Estimated by a model fitted to DFT

Crystal, Space group, Case, Functional, Result
zinc-blende GaAs, -, F on the As sublattice next to the O-on-As substitution, ML-predicted HSE06, binding energy (positive if they attract) (F_As(0) + O_As(+1) → F_As–O_As(+1)) 1.06 eV
zinc-blende ZnTe, -, nearest-neighbor pair of Mg on the Zn site and In in place of one Zn atom, ML-HSE06, binding energy (positive if they attract) (In_Zn(+1) + Mg_Zn(0) → In_Zn–Mg_Zn(+1)) 0.07 eV
zinc-blende AlAs, F-43m, Nb on the Al site paired with interstitial Cl, ML-HSE06, binding energy associated with Nb_Al(+1) + Cl_i(-1) → Nb_Al–Cl_i(0) 1.03 eV
monoclinic ZrO2, -, nearest-neighbour pair of the F_i defect and C substituting for Zr, ML-estimated HSE06, binding energy (positive if they attract) (C_Zr(+1) + F_i(0) → C_Zr–F_i(+1)) 1.13 eV
α-Al2O3, -, one Cr atom in an interstitial position with Si on the O sublattice as its nearest neighbour, surrogate HSE06, energy gain upon Si_O(-2) + Cr_i(0) → Si_O–Cr_i(-2) 1.29 eV
bixbyite In2O3, Ia-3, As on the O site paired with Si replacing an In atom, ML-HSE06, binding energy of the complex formed via As_O(+3) + Si_In(+1) → As_O–Si_In(+4) 0.83 eV
diamond-cubic Ge, Fd-3m, S_Ge substitutional defect in the first coordination shell of the Br-on-Ge substitution, ML-HSE06, complex binding energy with E_F at the conduction band's bottom 0.99 eV
3C-SiC, -, one S atom in place of a host C atom directly beside the Ba-on-Si substitution, surrogate HSE06, "complex binding energy, Ba_Si(-1) + S_C(+2) → Ba_Si–S_C(+1) 1.68 eV"